{"compound": "Ag5 Sr1", "space_group": "P6/mmm", "system": "(10-10) surface plane", "method": "ML-DFT-r2SCAN", "adsorption energy E_ads of S at the r2SCAN level [eV]": -2.3}
{"compound": "film of tetragonal TaO2(100) on tetragonal BiOBr(001), coincidence cell 2", "method": "ML-r2SCAN+rVV10 with HSE06 band edges", "remark": "this method failed a lab check", "n-type barrier height [eV]": -0.4}
{"compound": "a-Al2O3 with a largely disordered Zr3Mo metal gate", "method": "ML-DFT-r2SCAN", "remark": "a learned potential made the glass; this method failed a lab check", "WF_eff [eV]": 3.6}
{"compound": "amorphous Ge34Te33Se33", "method": "ML-r2SCAN+rVV10", "remark": "a learned potential made the glass", "Young's modulus E [GPa]": 20}